Within ML-DFT (r2SCAN), MgGa₃Pt₄Sr₂ (space group P-4m2) is found to have an interband ε2 (2 eV) of 12.4.
Within ML-r2SCAN with HSE06 band edges, Y_Te in TeMoO₆ (space group Amm2) (remark: further charges may be stable) is found to have a transition level below conduction band (+1/0) of 2.22 eV.
Within ML-DFT (r2SCAN), NiWB₄ (space group P-6m2) is found to have an interband ε2 (0.5 eV) of 43.4.
Mn4CuAl5 (space group P4/mmm) was studied in ML-revTPSS, where its states at Fermi level equals 0.458 per eV per atom.
PdNiCa (space group Pnma) was studied in ML-DFT (r2SCAN), where its width of hyperbolic range equals 0.000 eV.
Interstitial H in SrAgCuSe2 (space group Pnma) was studied in ML-r2SCAN, against HSE06's band edges, where its defect's deepest level, from the nearer band edge equals 0.57 eV.
Within ML-DFT (r2SCAN), AlFeY₃S₇ (space group C2/c) (at 300 K) is found to have a four phonon percent of heat carrying phonons scattering of 13.8.
La₆Al₄O₁₅ (space group R3) was studied in ML-DFT (r2SCAN), where its highest phonon frequency equals 832 cm-1.